According to ML-r²SCAN, a (201)-oriented surface of Ti₃CrAl₂ (space group Cmmm, #65) has a surface energy γ of 2.1 J/m².
At the ML-r²SCAN level, La₅Sc₂ZnP₂Os₄ (space group Cm, #8) shows a bulk modulus B of 88 GPa.